| formula | space group | method | result |
|---|---|---|---|
| MnMgCa$_{2}$Rb$_{2}$Cl$_{10}$ | C2/c | ML-r2SCAN+U+rVV10 | E$_{form}$ (SOC) -2.33 eV per atom |
| CrNaGe$_{3}$TeS$_{4}$ | P4$_{2}$/mnm | ML-r²SCAN | Curie–Weiss temperature 75 K |
| GaHoTeO$_{6}$ | P$\bar{3}$1c | ML-HSE06 | Δn 0.067 |
| Fe$_{5}$Zr$_{2}$B$_{4}$ | Fmmm | ML-r²SCAN | max. plasma freq. 3.29 eV |
| ordered Sn$_{0.5}$Si$_{0.5}$P | Ima2 | ML-r²SCAN | lowest plasmon frequency 17.3 eV |
| GaY$_{4}$Sb | C2/c | ML-r²SCAN | max. plasma freq. 2.24 eV |
| Y6VBr10 | P-1 | ML-r2SCAN+rVV10 | density of states effective mass of holes 3.82 m₀ |
| BiSrTl$_{3}$S$_{4}$ | Cm | ML-r2SCAN+rVV10 | estimated minimum direct band gap 1.30 eV |